Estimated by a model fitted to DFT

When Cmcm ScGe2 (001)/P-3m1 BaMg2P2 (0001) is calculated with ML-estimated r2SCAN+rVV10 (remark: this method failed a lab check: work of separation), the work of separation is 1.1 J/m².
We ran ML-estimated r2SCAN+rVV10 on P6_3/mmc MoS2 (0001)/Fm-3m PbF2 (111) and found that its work of separation is 0.3 J/m².
When P41212 TeO2(101) on Pnnm RuSb2(110) is calculated with ML-estimated r2SCAN+rVV10, the work of separation is 0.5 J/m².
We ran ML-estimated r2SCAN+rVV10 on Cmcm YSi (111)/Fm-3m Pt (111) and found that its work of separation is 4.1 J/m².
We ran ML-estimated r2SCAN+rVV10 on Immm CsS (101)/Pm-3m CsPbBr3 (110) and found that its work of separation is 0.2 J/m².
We ran ML-estimated r2SCAN+rVV10 on P6/mmm YbSi2 (11-20)/P-3m1 MgO2H2 (0001) (remark: this method failed a lab check: work of separation) and found that its work of separation is 0.6 J/m².
We ran ML-estimated r2SCAN+rVV10 on Fd-3m YRh2(111) on F-43m HfPdSn(100) (remark: this method failed a lab check: work of separation) and found that its work of separation is 3.2 J/m².
We ran ML-estimated r2SCAN+rVV10 on P63/mmc Tc(0001) on R-3m Sb2Te3(0001) (remark: this method failed a lab check: work of separation) and found that its work of separation is 1.8 J/m².
We ran ML-estimated r2SCAN+rVV10 on P6/mmm TaB2 (10-12)/Pnma SnSe (100) (remark: this method failed a lab check: work of separation) and found that its work of separation is 1.7 J/m².
When Im-3m Fe (110)/Pnma TiSi (110) is calculated with ML-estimated r2SCAN+rVV10, the work of separation is 3.5 J/m².
When Pmc21 InGaN2(100) [wurtzite (11-20)] on P-3m1 CaZn2As2(10-11) is calculated with ML-estimated r2SCAN+rVV10, the work of separation is 1.5 J/m².